crystal, theory, remark, VBO (first layer relative to the second layer) [eV]
"AlxGa1−xSb (x = 0.25)/Al0.8125Ga0.1875As0.125Sb0.875, strained to InAs (110)", ML-HSE06 + SOC, this method failed a lab check, 0.34